# Surrogate-model predictions for possibly hypothetical materials (not simulated directly)

[ML-r2SCAN+rVV10] (21̄1̄2) Pt₄BiZrO₁₂ surface [P3̄1m]: surface energy = 1.30 J/m2
[ML-DFT-r2SCAN] EuSi₂/InP (100) interface: interfacial energy σ = -0.26 J/m2